Machine-learning estimates, not calculations

{"formula": "zinc-blende InP", "sg": "F-43m", "case": "As on In's site next to Ge on In's site", "xc": "ML-predicted DFT-HSE06", "remark": "shallow levels aren't counted", "(3+/2+) defect level above the top of the valence band [eV]": 0.32}
{"formula": "4H-SiC", "sg": "P63mc", "case": "F on C's site next to F on C's site", "xc": "ML-estimated DFT-HSE06", "remark": "shallow levels aren't counted", "(4+/2+) defect level above the top of the valence band [eV]": 0.7}
{"formula": "β-Si3N4", "sg": "P63/m", "case": "B on Si's site next to Na on Si's site", "xc": "ML-predicted DFT-HSE06", "remark": "shallow levels aren't counted", "(1-/2-) defect level above the top of the valence band [eV]": 1.79}
{"formula": "α-calcium fluoride", "case": "Hf_Ca-Ti_Ca", "xc": "surrogate DFT-HSE06", "remark": "shallow levels aren't counted", "(2+/1+) defect level above the top of the valence band [eV]": 7.22}
{"formula": "diamond (carbon)", "case": "La_C-K_i", "xc": "ML-predicted DFT-HSE06", "remark": "shallow levels aren't counted", "(2+/1+) defect level above the top of the valence band [eV]": 0.97}
{"formula": "cubic zinc(II) selenide", "case": "Ag_Zn-Cl_i", "xc": "ML-predicted DFT-HSE06", "remark": "shallow levels aren't counted", "(0/1-) defect level above the top of the valence band [eV]": 1.02}
{"formula": "wurtzite gallium(III) nitride", "sg": "P6_3mc, no. 186", "case": "Hf_Ga-V_N", "xc": "ML-predicted DFT-HSE06", "remark": "shallow levels aren't counted", "(2+/1+) defect level above the top of the valence band [eV]": 2.14}
{"formula": "anatase titania", "case": "Na_Ti-Nb_Ti", "xc": "ML-estimated DFT-HSE06", "remark": "shallow levels aren't counted", "(0/2-) defect level above the top of the valence band [eV]": 1.38}
{"formula": "monoclinic ZrO2", "sg": "P21/c", "case": "La on Zr's site next to Mo on Zr's site", "xc": "ML-DFT-HSE06", "remark": "shallow levels aren't counted", "(1-/2-) defect level above the top of the valence band [eV]": 4.67}
{"formula": "quartz (silicon dioxide)", "sg": "P3_221, no. 154", "case": "As_Si-N_i", "xc": "surrogate DFT-HSE06", "remark": "shallow levels aren't counted", "(0/2-) defect level above the top of the valence band [eV]": 5.89}
{"formula": "zincblende cadmium telluride", "case": "Ga_Cd-Co_i", "xc": "ML-DFT-HSE06", "remark": "shallow levels aren't counted", "(2+/0) defect level above the top of the valence band [eV]": 1.48}
{"formula": "alpha-Al2O3", "sg": "R-3c", "case": "Zn on Al's site next to interstitial F", "xc": "estimated DFT-HSE06", "remark": "shallow levels aren't counted", "(1+/0) defect level above the top of the valence band [eV]": 0.47}